Estimates for ideal, clean interfaces

With ML-estimated r²SCAN+rVV10, we obtain for Ca(001) on W2C(111) (ζ-Fe2N structure) (remark: this method has passed no lab check, and failed one on pairs that react) an interfacial work of separation of 2.4 J m-2.
Calculations on R-3m Ba2NF(10-14) on P-4m2 AlInP2(001) [zincblende (100)] with ML-estimated r²SCAN+rVV10 yield an interfacial work of separation of 1.3 J m-2.
Calculations on TiAl(001)/Pd3Sn(100) with ML-estimated r²SCAN+rVV10 yield an interfacial work of separation of 5.54 J m-2.
Calculations on ScPt(111)/MgRh2O4(111) with ML-estimated r²SCAN+rVV10 (remark: this method failed a lab check: work of separation) yield an interfacial work of separation of 4.16 J m-2.
With ML-estimated r²SCAN+rVV10, we obtain for BaSnO3(110)/Rb2Se(110) an interfacial work of separation of 0.88 J m-2.
Calculations on Pt5Se4(001)/BiO2(11-1) with ML-estimated r²SCAN+rVV10 (remark: this method failed a lab check: work of separation) yield an interfacial work of separation of 0.63 J m-2.
With ML-estimated r²SCAN+rVV10, we obtain for I4/mmm NbGa3(001) on P63/mmc Pt2B(0001) an interfacial work of separation of 3.64 J m-2.
Calculations on Hf2Te(001)/Sr2Nb5O9(001) with ML-estimated r²SCAN+rVV10 yield an interfacial work of separation of 1.11 J m-2.
Calculations on MnTe(10-12)/CaMg2Bi2(0001) with ML-estimated r²SCAN+rVV10 yield an interfacial work of separation of 0.66 J m-2.
Calculations on CrO2(110)/ZrAl3(101) with ML-estimated r²SCAN+rVV10 yield an interfacial work of separation of 3.48 J m-2.
With ML-estimated r²SCAN+rVV10, we obtain for Pa(101)/ZnF2(100) (remark: this method failed a lab check: work of separation) an interfacial work of separation of 2.93 J m-2.
With ML-estimated r²SCAN+rVV10, we obtain for InN(11-20)/KAuO2(010) an interfacial work of separation of 0.51 J m-2.
With ML-estimated r²SCAN+rVV10, we obtain for Pd4Se(110)/ZrSi2(001) an interfacial work of separation of 4.1 J m-2.
Calculations on Zr5Al3C(10-10)/W2B(001) with ML-estimated r²SCAN+rVV10 yield an interfacial work of separation of 4.59 J m-2.
Calculations on α-W(110)/Xe(100) with ML-estimated r²SCAN+rVV10 (remark: this method failed a lab check: work of separation) yield an interfacial work of separation of 0.22 J m-2.
With ML-estimated r²SCAN+rVV10, we obtain for Mg2Si(111)/Sc2Se3(001) an interfacial work of separation of 0.65 J m-2.